# Values estimated by a neural network for known or invented materials

With ML-DD-RSH-CAM, we obtain for Pm incorporated on the Mg sublattice (Pm(Mg)) in Al₂MgO₄ (space group Fd3̄m, No. 227) (remark: further charges may be stable; 4f levels left out) an ε(+1/0) − Ev of 8.19 eV.

With ML-r2SCAN with HSE06 band edges, we obtain for Tl incorporated on the Ba sublattice (Tl(Ba)) in W₂BaTeO₉ (space group P2₁, No. 4) (remark: further charges may be stable) an ε(+1/0) − Ev of 1.41 eV.

With ML-DD-RSH-CAM, we obtain for O vacancy in TlNdO2 (space group R-3m) (remark: further charges may be stable; 4f levels left out) an ε(+1/0) − Ev of 2.26 eV.

With ML-r2SCAN with HSE06 band edges, we obtain for O vacancy in CaY2O4 (space group Fd-3m) (remark: further charges may be stable) an ε(+1/0) − Ev of 4.15 eV.

With ML-DD-RSH-CAM, we obtain for H at an interstitial site (Hᵢ) in TaI₂Cl₂ (space group Immm, No. 71) (remark: further charges may be stable) an ε(+1/0) − Ev of 1.55 eV.

Calculations on a vacancy on the O sublattice (v(O)) in V₂ZrO₅ (space group Pnma, No. 62) with ML-r2SCAN with HSE06 band edges (remark: further charges may be stable) yield an ε(+1/0) − Ev of 1.75 eV.

With ML-r2SCAN+rVV10 with HSE06 band edges, we obtain for F incorporated on the Te sublattice (F(Te)) in Nd₂SrTe₄ (space group P2/m, No. 10) (remark: further charges may be stable; 4f levels left out) an ε(+1/0) − Ev of 1.29 eV.

Calculations on an O self-interstitial (Oᵢ) in HfLa₂O₅ (space group C2/c, No. 15) with ML-HSE06 (remark: further charges may be stable) yield an ε(+1/0) − Ev of 0.72 eV.

With ML-r2SCAN with HSE06 band edges, we obtain for antisite Cl on the O sublattice (Cl(O)) in Bi₂TlO₄Cl (space group P4/mmm, No. 123) (remark: further charges may be stable) an ε(+1/0) − Ev of 2.06 eV.

Calculations on antisite As on the In sublattice (As(In)) in Ga₂In₂₄Na₂Sb₇As₂₁ (space group P1̄, No. 2) with ML-HSE06 (remark: further charges may be stable) yield an ε(+1/0) − Ev of 0.38 eV.

Calculations on Er incorporated on the Zn sublattice (Er(Zn)) in ZnCd₂Te₃ (space group Cc, No. 9) with ML-HSE06 (remark: further charges may be stable; 4f levels left out) yield an ε(+1/0) − Ev of 1.75 eV.

Calculations on Cr incorporated on the Sc sublattice (Cr(Sc)) in AlSc₃O₆ (space group R3̄, No. 148) with ML-HSE06 (remark: further charges may be stable) yield an ε(+1/0) − Ev of 1.41 eV.